Task: estimate the ML-r²SCAN+rVV10 result for triclinic CaHg3Nb6O18Br2 (space group P-1).
Answer: incompressibility 91 GPa

Q: What does ML-r²SCAN give for Ca3Tl2CuNi4As5 (space group R-3m)?
A: The incompressibility is 68 GPa.

Q: What does ML-r²SCAN+rVV10 give for orthorhombic Y3GaTe6 (space group Cmc21)?
A: The incompressibility is 45 GPa.

Q: What does ML-r²SCAN give for orthorhombic Sc3Pd8RuRh4 (space group Cmcm)?
A: The incompressibility is 186 GPa.

Q: What does ML-r²SCAN+rVV10 give for monoclinic YGeTe3 (space group P21/c)?
A: The incompressibility is 35 GPa.

Q: What does ML-r²SCAN give for cubic Y4GaAl12 (space group Im-3m)?
A: The incompressibility is 80 GPa.

Q: What does ML-r²SCAN give for tetragonal GdRh2O4 (space group I41/amd)?
A: The incompressibility is 173 GPa.

Task: estimate the ML-r²SCAN result for orthorhombic DyHfTi2Ge4 (space group Cmcm).
Answer: incompressibility 118 GPa